crystal & symmetry & method & refractive index at long wavelengths \\
\hline
SnH & P-3m1 & ML-r2SCAN+rVV10 shifted to the HSE06 gap & 3.21 \\
ZnRu2O6 & P4_2/mnm & ML-r2SCAN shifted to the HSE06 gap & 3.46 \\
Ba2CaWN4 & Pmmn & ML-r2SCAN shifted to the HSE06 gap & 2.32 \\
RbFeW2O8 & P2/c & ML-r2SCAN+U shifted to the HSE06 gap & 2.08 \\
Ba4MgTi3O12 & Amm2 & ML-r2SCAN+U shifted to the HSE06 gap & 2.18 \\
Ag2SeBr6 & P-31m & ML-r2SCAN+rVV10 shifted to the HSE06 gap & 2.54 \\
Nb2O5 & Pbam & ML-r2SCAN shifted to the HSE06 gap & 2.13 \\
CdBe4Te5 & P2 & ML-r2SCAN shifted to the HSE06 gap & 2.63 \\
Cs3BiNp2S6 & C2/m & ML-r2SCAN+rVV10 shifted to the HSE06 gap & 2.37 \\
K2CaSnSe4 & I-42m & ML-r2SCAN+rVV10 shifted to the HSE06 gap & 2.24 \\
C7H19Cl2N3OIrS & Cc & ML-r2SCAN+rVV10 shifted to the HSE06 gap & 1.77 \\
CsMg4BiSb2 & P4/mmm & ML-r2SCAN+rVV10 shifted to the HSE06 gap & 2.92 \\
Cs2AgBrF8 & Immm & ML-r2SCAN shifted to the HSE06 gap & 1.64 \\
Sr2Al2SiO7 & P2_1 & ML-r2SCAN+rVV10 shifted to the HSE06 gap & 1.65 \\
PuTl2SbTeSe5 & Pmn2_1 & ML-r2SCAN+rVV10 shifted to the HSE06 gap & 3.48 \\
RuBrCl3 & C2/m & ML-r2SCAN+rVV10 shifted to the HSE06 gap & 2.53 \\
Ba2Mg12Ge7 & P-3 & ML-r2SCAN shifted to the HSE06 gap & 4.49 \\
Sr2Y3BeAl9Br12O15 & P2_1/m & ML-r2SCAN shifted to the HSE06 gap with spin–orbit coupling & 1.77 \\
CdCuTi2O6 & Cmmm & ML-r2SCAN shifted to the HSE06 gap & 2.30 \\
Pr2Mn2O3Se2 & I4/mmm & ML-r2SCAN shifted to the HSE06 gap & 2.39 \\
SmScNpO6 & P-31c & ML-r2SCAN shifted to the HSE06 gap & 2.04 \\
CoSb3 & Im-3 & ML-r2SCAN shifted to the HSE06 gap & 4.83 \\
Y2(O2)F5 & Cmmm & ML-r2SCAN shifted to the HSE06 gap & 1.78 \\
Cs2As2S6 & Immm & ML-r2SCAN+rVV10 shifted to the HSE06 gap & 2.14 \\
C36H36O2Si2 & P-1 & ML-r2SCAN+rVV10 shifted to the HSE06 gap & 1.77 \\
ZnIO4F & C2/m & ML-r2SCAN shifted to the HSE06 gap & 1.80 \\
K2Hg3Si2Se8 & P-1 & ML-r2SCAN+rVV10 shifted to the HSE06 gap & 2.47 \\
Tl(NH3)2Br & C2/c & ML-r2SCAN+rVV10 shifted to the HSE06 gap & 1.82 \\
Ca2YAmO6 & P-1 & ML-r2SCAN shifted to the HSE06 gap & 2.03 \\
LaHfO2(AsO4) & P2/c & ML-r2SCAN+rVV10 shifted to the HSE06 gap & 1.90 \\
CrLaF6 & P21/c & ML-r2SCAN+U+rVV10 shifted to the HSE06 gap & 1.571 \\
Hf4Ti6VP12RuO48 & P1 & ML-r2SCAN+U shifted to the HSE06 gap & 1.84 \\